Neural-network predictions for possibly hypothetical materials:

When amorphous Si47Ga46Ag7 oxide is calculated with ML-r2SCAN+rVV10 (remark: a learned potential made the glass), the E-modulus is 72 GPa.